Machine-learning estimates, not calculations

Q: What does estimated r2SCAN+rVV10 give for the D03-ordered Fe₃Al (100)/orthorhombic ScGe (010) interface?
A: The work of separation is 2.56 J/m².

Q: What does estimated r2SCAN+rVV10 give for the rhombohedral PdCoO₂ (011̄2)/cubic LuPd (110) interface?
A: The work of separation is 3.23 J/m².

Q: What does estimated r2SCAN+rVV10 give for the trigonal Sb₂Te (0001)/hexagonal Mg (0001) interface?
A: The work of separation is 0.64 J/m².

Q: What does estimated r2SCAN+rVV10 give for the trigonal SrZn₂As₂ (0001)/trigonal CaCd₂P₂ (0001) interface?
A: The work of separation is 1.34 J/m².

Task: estimate the estimated r2SCAN+rVV10 result for the cubic LaTe (100)/cubic MgAu (110) interface.
Answer: work of separation 1.28 J/m²

Task: estimate the estimated r2SCAN+rVV10 result for the Cu3Au-type HfIr₃ (100)/cubic perovskite KTaO₃ (100) interface (remark: this method failed a lab check: work of separation).
Answer: work of separation 1.13 J/m²

Task: estimate the estimated r2SCAN+rVV10 result for the CrSi2-type TaGe₂ (0001)/hexagonal Cd (0001) interface.
Answer: work of separation 1.66 J/m²

Task: estimate the estimated r2SCAN+rVV10 result for the orthorhombic Cu₃Sn (021)/rutile-type RuO₂ (101) interface.
Answer: work of separation 1.45 J/m²

Task: estimate the estimated r2SCAN+rVV10 result for the cubic SrZrO₃ (100)/B1 LiF (100) interface.
Answer: work of separation 1.06 J/m²

Q: What does estimated r2SCAN+rVV10 give for the A15 Nb₃Te (110)/cubic BaSnO₃ (110) interface (remark: this method failed a lab check: work of separation)?
A: The work of separation is 3.32 J/m².

Q: What does estimated r2SCAN+rVV10 give for the tetragonal Zr₅Te₄ (110)/rhombohedral RbLuS₂ (101̄1) interface (remark: this method failed a lab check: work of separation)?
A: The work of separation is 0.97 J/m².

Q: What does estimated r2SCAN+rVV10 give for the Ag (111)–V₂O₅ (001) interface (remark: this method failed a lab check: a work of adhesion's change between two substrates)?
A: The work of separation is 0.82 J/m².

Task: estimate the estimated r2SCAN+rVV10 result for the cubic BaTe (100)/orthorhombic SiS₂ (110) interface.
Answer: work of separation 0.22 J/m²

Q: What does estimated r2SCAN+rVV10 give for the spinel ZnCr₂O₄ (100)/cubic BaSnO₃ (100) interface?
A: The work of separation is 2 J/m².

Q: What does estimated r2SCAN+rVV10 give for the TiAl (101)–rutile-type GeO₂ (110) interface (remark: this method failed a lab check: a work of adhesion's change between two substrates)?
A: The work of separation is 2.21 J/m².

Q: What does estimated r2SCAN+rVV10 give for the hexagonal Ru (101̄0)/trigonal CaSb₂O₆ (112̄0) interface (remark: this method failed a lab check: work of separation)?
A: The work of separation is 2.78 J/m².

Task: estimate the estimated r2SCAN+rVV10 result for the rhombohedral HgIn (101̄4)/tetragonal TmOI (001) interface (remark: this method failed a lab check: work of separation).
Answer: work of separation 0.42 J/m²

Q: What does estimated r2SCAN+rVV10 give for P4/mmm Ca3BN3(110) on P-3m1 SrMg2N2(0001)?
A: The work of separation is 1.07 J/m².

Q: What does estimated r2SCAN+rVV10 give for the hexagonal MgTe (101̄0)/rhombohedral ZnCO₃ (101̄4) interface?
A: The work of separation is 0.7 J/m².

Q: What does estimated r2SCAN+rVV10 give for the B2 YbIn (110)/orthorhombic TiSi (001) interface?
A: The work of separation is 2.11 J/m².

Task: estimate the estimated r2SCAN+rVV10 result for the monoclinic ScNbO₄ (110)/cubic BaF₂ (110) interface.
Answer: work of separation 0.82 J/m²

Q: What does estimated r2SCAN+rVV10 give for the cubic TiRu (111)/CsCl-type TiRe (111) interface?
A: The work of separation is 7.18 J/m².

Q: What does estimated r2SCAN+rVV10 give for the Cr (110)–SnO₂ (100) interface (remark: this method failed a lab check: a work of adhesion's change between two substrates)?
A: The work of separation is 3.97 J/m².

Q: What does estimated r2SCAN+rVV10 give for the hexagonal CdSe (112̄0)/hexagonal AcCl₃ (101̄0) interface?
A: The work of separation is 0.27 J/m².